Within ML-r²SCAN shifted to the HSE06 gap+SOC, Rb3Cl2Br (P-3m1, no. 164) is found to have a static electronic birefringence of 0.0016.